ML-r2SCAN+rVV10 with HSE06 band edges predicts that Co2Si(100) on top of Cu2CdSiTe4(110) (remark: this method failed a lab check) has an n-type Schottky barrier of 0.7 eV.